ML estimates for possibly hypothetical materials (not simulated directly):

Q: What does ML-r²SCAN, against HSE06's band edges give for H in an interstitial position (H(i)) in Al4GeO8 [C2/m]?
A: The depth ΔE of the deepest defect level from the closer of E_c and E_v is 1.4 eV.

Q: What does ML-r²SCAN+rVV10, against HSE06's band edges give for Fe in an interstitial position (Fe(i)) in TlGa3As3P [Pmn21]?
A: The depth ΔE of the deepest defect level from the closer of E_c and E_v is 0.26 eV.

Q: What does ML-r²SCAN+rVV10, against HSE06's band edges give for Pb substituting for Sb (Pb(Sb)) in Rb2CaCdSb2 [Ibam]?
A: The depth ΔE of the deepest defect level from the closer of E_c and E_v is 0.6 eV.

Task: estimate the ML-r²SCAN, against HSE06's band edges result for As substituting for W (As(W)) in Na2W2O7 [Ima2].
Answer: depth ΔE of the deepest defect level from the closer of E_c and E_v 1.5 eV

Task: estimate the ML-r²SCAN+rVV10, against HSE06's band edges result for H in an interstitial position (H(i)) in Cd4Sb2Te3 [P-4m2].
Answer: depth ΔE of the deepest defect level from the closer of E_c and E_v 0.29 eV

Q: What does ML-r²SCAN, against HSE06's band edges give for Co substituting for S (Co(S)) in MgAgAsS3 [P213]?
A: The depth ΔE of the deepest defect level from the closer of E_c and E_v is 1.3 eV.

Task: estimate the ML-r²SCAN, against HSE06's band edges result for H in an interstitial position (H(i)) in MgTi3Ta2Si2O16 [C2/m].
Answer: depth ΔE of the deepest defect level from the closer of E_c and E_v 0.6 eV

Q: What does ML-r²SCAN, against HSE06's band edges give for Mn substituting for Ga (Mn(Ga)) in GaAsS3 [Cmc21]?
A: The depth ΔE of the deepest defect level from the closer of E_c and E_v is 0.7 eV.

Task: estimate the ML-r²SCAN, against HSE06's band edges result for F in an interstitial position (F(i)) in Mg2ZnO3 [Cmcm].
Answer: depth ΔE of the deepest defect level from the closer of E_c and E_v 1.8 eV

Task: estimate the ML-r²SCAN, against HSE06's band edges result for B substituting for O (B(O)) in BeSr3O4 [Pm-3m].
Answer: depth ΔE of the deepest defect level from the closer of E_c and E_v 1.9 eV

Q: What does ML-r²SCAN+rVV10, against HSE06's band edges give for N substituting for S (N(S)) in Ag2S3 [Fdd2]?
A: The depth ΔE of the deepest defect level from the closer of E_c and E_v is 0.49 eV.

Q: What does ML-r²SCAN, against HSE06's band edges give for Hg substituting for Ge (Hg(Ge)) in Ge3Sb4 [P31c]?
A: The depth ΔE of the deepest defect level from the closer of E_c and E_v is 0.14 eV.

Q: What does ML-r²SCAN+rVV10, against HSE06's band edges give for Li substituting for Cd (Li(Cd)) in Cd3BeSe4 [P-43m]?
A: The depth ΔE of the deepest defect level from the closer of E_c and E_v is 0.36 eV.

Q: What does ML-r²SCAN+rVV10, against HSE06's band edges give for interstitial Fe in ScGaTe3 [Cmc21]?
A: The depth ΔE of the deepest defect level from the closer of E_c and E_v is 0.32 eV.

Q: What does ML-r²SCAN, against HSE06's band edges give for Ge substituting for P (Ge(P)) in MgGa2SiP4 [I-4]?
A: The depth ΔE of the deepest defect level from the closer of E_c and E_v is 0.9 eV.

Task: estimate the ML-r²SCAN, against HSE06's band edges result for Sb on Se's site in La4ZnO4TeSe2 [I-4m2].
Answer: depth ΔE of the deepest defect level from the closer of E_c and E_v 1.0 eV

Task: estimate the ML-r²SCAN, against HSE06's band edges result for Ag in an interstitial position (Ag(i)) in NdTmO2Te [I4mm] (remark: 4f levels left out).
Answer: depth ΔE of the deepest defect level from the closer of E_c and E_v 0.45 eV

Task: estimate the ML-r²SCAN, against HSE06's band edges result for Li substituting for Mg (Li(Mg)) in Mg3BeTe4 [I-42m].
Answer: depth ΔE of the deepest defect level from the closer of E_c and E_v 0.6 eV

Q: What does ML-r²SCAN+rVV10, against HSE06's band edges give for P substituting for S (P(S)) in MgHgSeS [R3m]?
A: The depth ΔE of the deepest defect level from the closer of E_c and E_v is 0.34 eV.

Q: What does ML-r²SCAN+rVV10, against HSE06's band edges give for Sn on S's site in LiHgZn2BS5 [P1]?
A: The depth ΔE of the deepest defect level from the closer of E_c and E_v is 1.3 eV.

Task: estimate the ML-r²SCAN, against HSE06's band edges result for Li substituting for Zn (Li(Zn)) in olivine-type Er2ZnS4 (remark: 4f levels left out).
Answer: depth ΔE of the deepest defect level from the closer of E_c and E_v 0.40 eV

Task: estimate the ML-r²SCAN+rVV10, against HSE06's band edges result for Mn in an interstitial position (Mn(i)) in GaS [P63/mmc].
Answer: depth ΔE of the deepest defect level from the closer of E_c and E_v 0.8 eV

Q: What does ML-r²SCAN+rVV10, against HSE06's band edges give for H in an interstitial position (H(i)) in Mg2RuCl6 [C2/m]?
A: The depth ΔE of the deepest defect level from the closer of E_c and E_v is 1.6 eV.

Task: estimate the ML-r²SCAN+rVV10, against HSE06's band edges result for H in an interstitial position (H(i)) in SiCl2 [Pnma].
Answer: depth ΔE of the deepest defect level from the closer of E_c and E_v 1.1 eV

Q: What does ML-r²SCAN, against HSE06's band edges give for Cu substituting for Bi (Cu(Bi)) in CaBi2O4 [C2/c]?
A: The depth ΔE of the deepest defect level from the closer of E_c and E_v is 1.6 eV.

Task: estimate the ML-r²SCAN, against HSE06's band edges result for H in an interstitial position (H(i)) in YBiO3 [R3c].
Answer: depth ΔE of the deepest defect level from the closer of E_c and E_v 1.4 eV

Task: estimate the ML-r²SCAN, against HSE06's band edges result for H in an interstitial position (H(i)) in CdP2 [P43212].
Answer: depth ΔE of the deepest defect level from the closer of E_c and E_v 0.8 eV

Q: What does ML-r²SCAN+rVV10, against HSE06's band edges give for H in an interstitial position (H(i)) in Ba10Li2Te5Se15 [R-3]?
A: The depth ΔE of the deepest defect level from the closer of E_c and E_v is 0.6 eV.

Task: estimate the ML-r²SCAN+rVV10, against HSE06's band edges result for Ag on Be's site in ZnBe3Se4 [Pmn21].
Answer: depth ΔE of the deepest defect level from the closer of E_c and E_v 0.8 eV

Task: estimate the ML-r²SCAN, against HSE06's band edges result for a Si antisite on the Te site (Si(Te)) in Al2SiTe [I-42d].
Answer: depth ΔE of the deepest defect level from the closer of E_c and E_v 0.45 eV

Q: What does ML-r²SCAN+rVV10, against HSE06's band edges give for Zr substituting for Sc (Zr(Sc)) in Ba3ScBi3 [Cmce]?
A: The depth ΔE of the deepest defect level from the closer of E_c and E_v is 0.36 eV.

Q: What does ML-r²SCAN, against HSE06's band edges give for vanadium substituting for Si in NaInSi2P4 [I-4]?
A: The depth ΔE of the deepest defect level from the closer of E_c and E_v is 0.9 eV.